Estimated by a model fitted to DFT

| formula | symmetry | system | functional | result |
|---|---|---|---|---|
| bulk hexagonal BN | - | K in interstitial configuration in charge state +1 | ML-predicted r2SCAN | migration enthalpy 0.3 eV |
| rock-salt MgO | - | 0 state of diffusing N interstitials | ML-estimated r2SCAN | diffusion barrier 1.59 eV |
| Y2O3 | - | interstitial N atom [+3], bixbyite | ML-predicted r2SCAN | long-range migration barrier 0.97 eV |
| bixbyite In2O3 | - | C on O moving with a neighbouring V_O carrying total charge +2 | estimated HSE06 | kinetic barrier to long-range diffusion 1.88 eV |
| SiC | P63mc | S migration by the interstitial mechanism, 4H, charge +1 | ML-estimated HSE06 | energy barrier for diffusion (excluding formation) 1.94 eV |
| AlN | P63mc | I on N moving with a neighbouring V_N in charge state -1, wurtzite | ML-estimated r2SCAN | rate-limiting migration barrier 4.98 eV |
| CaF2 | Fm-3m | Hf migration by the vacancy mechanism, fluorite-type, on Ca's site, paired with a vacancy of Ca, charge 0 | ML-predicted HSE06 | migration barrier 2.97 eV |
| BAs | F-43m | Br on interstitial sites [-1], zinc-blende | ML-r2SCAN | migration enthalpy 1.3 eV |
| cuprite Cu2O | - | interstitial Ni atom in charge state +2 | ML-r2SCAN | migration barrier 0.73 eV |
| zinc-blende AlAs | - | vacancy-assisted O on As sites (with V_As) in charge state +2 | surrogate r2SCAN | rate-limiting migration barrier 2.6 eV |
| YF3 | - | Zr interstitial carrying total charge +2, orthorhombic | estimated r2SCAN | migration barrier 1.72 eV |
| Nb | - | P on the Nb site paired with a Nb vacancy, bcc | ML-r2SCAN | migration enthalpy 1.08 eV |
| YOF | R-3m | +1 state of Br(i), rhombohedral | ML-predicted HSE06 | kinetic barrier to long-range diffusion 1.17 eV |
| HfSiO4 | I41/amd | interstitial Ru diffusion, zircon-type, charge +4 | estimated r2SCAN | energy barrier for diffusion (excluding formation) 1.53 eV |
| TiO2 | P42/mnm | Bi(i)(+3), rutile | ML-estimated HSE06 | migration barrier 1.64 eV |
| crystalline InGaZnO4, with Ga and Zn ordered in rows | - | +4 state of Ta in interstitial configuration | ML-estimated HSE06 | kinetic barrier to long-range diffusion 1.65 eV |
| Ga2O3 | C2/m | vacancy-mediated As_O (V_O partner), q = +1, β-phase | ML-r2SCAN | migration enthalpy 2.67 eV |
| Al2O3 | - | O-site I with an adjacent O vacancy, q = +1, corundum | ML-r2SCAN | kinetic barrier to long-range diffusion 4.77 eV |
| rutile SnO2 | - | Be(Sn) diffusing via V(Sn) [-6] | ML-predicted r2SCAN | migration barrier 1.76 eV |
| GaP | - | mobile interstitial Re with charge 0, zinc-blende | surrogate r2SCAN | kinetic barrier to long-range diffusion 1.06 eV |
| zinc-blende ZnTe | - | -2 state of N(i) | ML-predicted HSE06 | migration barrier 1.12 eV |
| BeO | P63mc | Ge atom at an interstitial site with charge 0, wurtzite | ML-predicted r2SCAN | migration barrier 1.1 eV |
| Y3Al5O12 | Ia-3d | Nb migration by the interstitial mechanism, garnet, charge 0 | ML-r2SCAN | kinetic barrier to long-range diffusion 1.02 eV |
| zinc-blende InP | - | diffusing Ni interstitials, q = +1 | estimated r2SCAN | kinetic barrier to long-range diffusion 0.51 eV |